Surrogate-model predictions

When Pm-3m ZrRh3(111) on P63/mmc Ta2AlC(0001) is calculated with estimated r²SCAN+rVV10, the separation work is 5.6 J m⁻².